Bi3OSF5 (Pm) by ML-DFT-r2SCAN => ΔEf -2.03 eV/atom
Co9MgNi7Pt2 (No. 215) by ML-DFT-r2SCAN => ΔEf -0.03 eV/atom